LiY2Te5Rh2 (Cm)
functional: ML-r2SCAN+rVV10
resistivity times mean free path: 42.9 ×10⁻¹⁶ Ω m²

La6NiS2O13Cl5 (P-1)
functional: ML-r2SCAN+rVV10
magnetic moment: 0.010 μB per atom

SrAu4Sn (F-43m)
functional: ML-r²SCAN
lowest plasmon: 10.4 eV

YPd4Si (Pbam)
functional: ML-r²SCAN
resistivity times mean free path along best axis: 13.2 ×10⁻¹⁶ Ω m²

SrCa7Mn5Hf3O22 (P1)
functional: ML-r2SCAN+U shifted to the HSE06 gap
birefringence at 589 nm: 0.44

La6RuCl11 (C2/m)
functional: ML-r2SCAN+rVV10
isochoric specific heat at 298 K: 0.325 J/(g K)

CuAlInO4 (P2/m)
functional: ML-r2SCAN+U+rVV10
magnetisation: 0.003 T

Ca8Y9P4SeS12 (Immm)
functional: ML-r²SCAN
elastic constant (C12): 30 GPa